Approximate values from a learned model for materials that may not exist (not calculations)

NiPd2Zr (Pmmn), (100) face; ML-r2SCAN; E_surf 1.83 J/m2
C9H14Cl5Na2As (P-1); ML-r²SCAN+rVV10; shear modulus μ 6.1 GPa
Si3Ta4 (P321); ML-r²SCAN, quasi-harmonic to first order; direction-averaged linear expansion coefficient αL(300 K) computed with the r2SCAN functional 6.4 10⁻⁶/K
Ba3SrO4 (Cmmm), Li on Sr's site, in the growth that favours it most; ML-r²SCAN with HSE06 band edges (remark: further charges may be stable); E_form (EF at midgap) 0.42 eV
amorphous Ge0.9Si0.1O2 on GaN; ML-r²SCAN with hybrid band edges (remark: a learned potential made the glass; this method failed a lab check); Ec(Ge0.9Si0.1O2) - Ec(GaN) 1.14 eV
AsBiO5Pb (C2/m), (11-1) face; ML-r2SCAN; valence band maximum below the vacuum level 5.49 eV
Nb2O5 (C2/c), O migration by the vacancy mechanism, charge: -2, path: the easiest; ML-HSE06 on a learned potential's paths; E_mig 1.11 eV
KLiHfSe3 (P21/m); ML-r2SCAN; ion-clamped dielectric constant (r²SCAN) 5.72
RbCl(100)/Ca2PI(0001); ML-r²SCAN+rVV10 with HSE06 band edges; Ev(RbCl) - Ev(Ca2PI) -1.65 eV
AsLaP4 (P2_1/m); ML-r²SCAN+rVV10; shear modulus μ 31.2 GPa
a-Si–Y–B–La–O (17.9 at.% Si, 7.7 at.% Y, 5.8 at.% B, 5.1 at.% La and 63.6 at.% O); ML-r²SCAN+rVV10 (remark: a learned potential made the glass); dens. 3.66 g cm⁻³
Fe5Mn4Mo (P4/mmm); ML-r2SCAN; formation energy per atom 0.12 eV/atom
AgTbZnSe3 (Cmcm), Sr on Ag's site, in the growth that favours it most; ML-r²SCAN+rVV10 with HSE06 band edges (remark: further charges may be stable); E_form (EF at midgap) 2.02 eV
a-Si–B–O–N (26 at.% Si, 14 at.% B, 34.2 at.% O and 25.8 at.% N); ML-r²SCAN with HSE06's shift (remark: a learned potential made the glass; this method failed a lab check); predicted band gap energy by the Tauc method 5.19 eV
GaNbRh (Pnma), (210) face; ML-r2SCAN; energy of adsorption of NH3 (r²SCAN meta-GGA) -1.25 eV
VN(100)/single-layer α-In2Se3 (octahedral In down); ML-r²SCAN+rVV10; Wad (unrelaxed) 0.75 J/m2
LuWCu2 (Fd-3m); ML-r2SCAN; shear modulus μ 54 GPa
a-Si–Ta–Y–O (25.1 at.% Si, 5.9 at.% Ta, 1.6 at.% Y and 67.4 at.% O); ML-r2SCAN (remark: a learned potential made the glass); formation energy -2.96 eV/atom
Ag2CdGeS2Se2 (C2), In_{Cd} defect, at the allowed chemical potentials that minimize its formation energy; ML-r²SCAN with HSE06 band edges (remark: further charges may be stable); E_form (EF at midgap) 0.26 eV
Cr2Hg2Li8O11 (R-3), Hg vacancy migration, ion charge: 2, path: the easiest; ML-HSE06 on a learned potential's paths; E_mig 0.94 eV
TmNiSb(110)/InGaAs2(100) [zincblende (110)], lattice match 2; ML-r²SCAN+rVV10 with HSE06 band edges (remark: 4f levels left out); Ev(TmNiSb) - Ev(InGaAs2) 0.53 eV
Rh(001) in contact with Mo-terminated Mo3Si(001); ML-r²SCAN+rVV10 (remark: this method failed a lab check); ideal work of separation 5.07 J/m2
N3TiW (P4/nmm); ML-r2SCAN; predicted band gap 0.00 eV
AuO4V (Cmcm), (112) face, from the bulk band edges; ML-r2SCAN; valence band maximum below the vacuum level 7.68 eV